Predictions of a model fitted to DFT for known or invented materials:

MnPd4Al3 [I4/mmm], (213) surface by ML-r²SCAN => surface formation energy 1.59 J/m²
film of crystalline Nb3MoC4 on a-Al2O3, with 4.5 interfacial O atoms per nm² by ML-r²SCAN (remark: a learned potential made the glass; this method failed a lab check) => effective work function 4.31 eV
C4Li12LaF5N10 [Fdd2, orthorhombic] by ML-r2SCAN+rVV10 => compression modulus 68 GPa
trigonal Si3N4 (10-10)/cubic GaSb (110) stack by ML-r2SCAN+rVV10 with HSE06 band edges => valence band offset (film relative to the substrate) -2.10 eV
Tl5V3O12(10-13) slab [P-3m1, trigonal] by ML-r2SCAN+U => surface formation energy 0.38 J/m²
ZrPt2Cu2 [C2/m] by ML-r²SCAN => rigidity modulus 61 GPa
Li12H9FOS2 [P21] by ML-r2SCAN+rVV10 => electron effective mass m* 1.04 m_0
Li2MgBeBiSe3 [P2_1, monoclinic] by ML-r²SCAN => compression modulus 38.5 GPa
Lu6Y4Te15 [R-3c, rhombohedral] by ML-vdW-DF3-opt2 => estimated bandgap energy 0.96 eV
BiYO3–CaHfO3 heterointerface grown on BaTiO3(001) by an ML model of a dielectric-dependent hybrid + spin-orbit coupling (remark: this method failed a lab check) => valence band offset (first layer relative to the second layer) 1.40 eV
La3IrSi2 [Pnma] by ML-r²SCAN => estimated bandgap energy 0.00 eV
ScRh2Al3 [P6/mmm, hexagonal] by ML-r²SCAN => estimated bandgap energy 0.00 eV